Estimates, from a fitted model

Columns: ML-estimated bulk modulus B [GPa]; ML-estimated θ_D [kelvin]; ML-estimated formation enthalpy [eV/atom]; ML-estimated highest phonon frequency [cm-1]
RbLi2Al2B3O9 52 491 -2.86 1391
As2W4O13 70 311 -1.90 978
Fm-3m PtH 217 256 0.09 683
YC2O2 93 402 -1.90 2067
CeEu2Si2 44.8 224 -0.71 280
TmSeF 69 270 -3.11 348
R-3m La0.13Gd0.87 35.2 169 -0.09 120
Si0.44Ge0.56 84 452 -0.03 451
EuMoO4 89 349 -2.76 807
CaGeP2 55 318 -0.66 406
Ni2Fe2O5 183 527 -1.53 621
Pnma Sn2GeS4 22.6 216 -0.45 399
Y0.1Yb0.9O 127 365 -3.25 386
Ni0.95Al2.05Ge4 94 361 -0.22 338
Mn3Bi6O11 53 235 -1.48 590
Er2Ti4SiP6C2 128 456 -1.08 633
TbAl3Br12 9.7 121 -1.57 412
CoBi2O4 57 235 -1.28 621
SrSb2 32.9 203 -0.70 165
LaV2BrO9 57 320 -2.14 969
CaICl 16.5 167 -2.30 245
SrZn(PbO3)2 124 326 -1.61 606
Cr2Co4O9 129 441 -1.59 819
Ga4Hg2Se2O13 70 293 -1.41 966